According to ML-r²SCAN, amorphous AlSiTaOxNy (Al:Si:Ta = 45:39:16, O:N = 84:16) (remark: a learned potential made the glass) has a ΔEf of -2.65 eV per atom.